Compound	Functional	Remark	Hole barrier from the first layer into the second [eV]
AlAs/In0.375Al0.4375Ga0.1875Sb on InP(001)	ML-HSE06 + SOC	this method failed a lab check	-1.21